Surrogate-model predictions

AlTi4N3(0001) on AgLaOS(001); ML-r2SCAN+rVV10 (remark: this method failed a lab check: work of separation); work per unit area to separate the interface into two free surfaces 2.56 J/m²
F-43m GaAs(110) on I-42d MgSiAs2(110); ML-r2SCAN+rVV10; work per unit area to separate the interface into two free surfaces 0.91 J/m²
LiPd(10-11) on Cu15Si4(110); ML-r2SCAN+rVV10; work per unit area to separate the interface into two free surfaces 2.89 J/m²
Cu2CdSnTe4(001) on AgCl(100); ML-r2SCAN+rVV10; work per unit area to separate the interface into two free surfaces 0.46 J/m²